At the ML-r2SCAN level, Hf2RhSi2 [C2/m] shows an interband ε2 at 1 eV of 28.0.
At the ML-r2SCAN level, Ga3 In2 Ni1 [Cmmm] shows an interband ε2 at 1 eV of 59.
At the ML-r2SCAN level, Ga1 Ni1 Y1 [Pnma] shows an interband ε2 at 1 eV of 36.7.
According to ML-r2SCAN, Ca2 Cu7 Mo3 [Immm] has an interband ε2 at 1 eV of 36.9.
At the ML-r2SCAN level, Ca1 In3 Pd5 [P63/mcm] shows an interband ε2 at 1 eV of 23.9.
At the ML-r2SCAN level, Al2 Ga1 Ge3 [P4/mmm] shows an interband ε2 at 1 eV of 30.6.
At the ML-r2SCAN level, NbPd2Rh [Pmmn] shows an interband ε2 at 1 eV of 39.4.
According to ML-r2SCAN, Ga6 Mg1 Zn5 [P2/m] has an interband ε2 at 1 eV of 34.6.
According to ML-r2SCAN, Cu1 Ru2 Ta1 [P4/mmm] has an interband ε2 at 1 eV of 37.1.
At the ML-r2SCAN level, Ag6 Bi2 W1 [P-62m] shows an interband ε2 at 1 eV of 38.6.
At the ML-r2SCAN level, Ir5 Si1 Ta2 [P-4m2] shows an interband ε2 at 1 eV of 24.0.
According to ML-r2SCAN, Mg2Pt4Zn3 [C2/m] has an interband ε2 at 1 eV of 30.5.
According to ML-r2SCAN, Cd1 Ge1 [Pmma] has an interband ε2 at 1 eV of 16.0.
At the ML-r2SCAN level, Rh4 S1 [C2221] shows an interband ε2 at 1 eV of 69.
According to ML-r2SCAN, In6 Sr5 Y1 [Immm] has an interband ε2 at 1 eV of 20.5.
At the ML-r2SCAN level, Au6 Ba2 Ni1 Rh1 [C2/m] shows an interband ε2 at 1 eV of 25.1.
According to ML-r2SCAN, Ru2GaP [Fm-3m] has an interband ε2 at 1 eV of 11.7.
According to ML-r2SCAN, TbCu2Tl [Fmmm] has an interband ε2 at 1 eV of 35.1.
At the ML-r2SCAN level, C1 Ge3 [P-4m2] shows an interband ε2 at 1 eV of 6.1.
According to ML-r2SCAN, Ba3 Ga4 Zn4 [Immm] has an interband ε2 at 1 eV of 27.3.
According to ML-r2SCAN, Au1 Pt5 Ti4 [P4/mmm] has an interband ε2 at 1 eV of 35.7.
At the ML-r2SCAN level, Cd5 Ga1 Zn6 [Immm] shows an interband ε2 at 1 eV of 47.6.
At the ML-r2SCAN level, As2 Ba1 Cu1 [Pnma] shows an interband ε2 at 1 eV of 10.1.
At the ML-r2SCAN level, Sc8Si3AsRb4 [R-3m] shows an interband ε2 at 1 eV of 13.8.